Estimates, from a fitted model

Columns: ML-estimated formation enthalpy [eV/atom]; ML-estimated melting temperature [K]; ML-estimated rigidity [GPa]
La2Mn17 | -0.05, 1463, 56
Pmmn LuSCl | -2.4, 1593, 19
YbAgF4 | -3.2, 1248, 28
Pa-3 MgSn2 | -0.13, 670, 17
B2Pt | -0.08, 1660, 100
Ba5MoNi5 | -0.03, 932, 11
LuFe5 | -0.09, 1665, 65
Fd-3m HgB2O4 | -2.1, 1127, 53